At the ML-r2SCAN+rVV10 with HSE06 band edges level, P42/mnm MnO2(101) on Pmna PdP2O6(010), fit 2 shows a valence offset (film less substrate) of 0.44 eV.